Surrogate-model predictions for real and hypothetical materials (not first-principles results):

## Au4PtY (P6/mmm, #191)
ML-r²SCAN results
predicted energy band gap: 0.0 eV

## MgFeAg6 (P-31c, #163)
ML-r²SCAN results
predicted energy band gap: 0.0 eV